ML estimates:

* cubic Ir(111) on hexagonal Ta2AlC(0001), fit 2: ML-r²SCAN+rVV10 (remark: this method failed a lab check) work of separation per unit area 6.76 J/m2
* cubic YMg(100) on rhombohedral SbI3(0001): ML-r²SCAN+rVV10 (remark: this method failed a lab check) work of separation per unit area 2.56 J/m2
* orthorhombic GeAsSe(001) on cubic Cu3TaSe4(100): ML-r²SCAN+rVV10 (remark: this method failed a lab check) work of separation per unit area 0.54 J/m2
* cubic ZrMo2(110) on palmierite-type Sr3V2O8(0001): ML-r²SCAN+rVV10 (remark: this method failed a lab check) work of separation per unit area 1.64 J/m2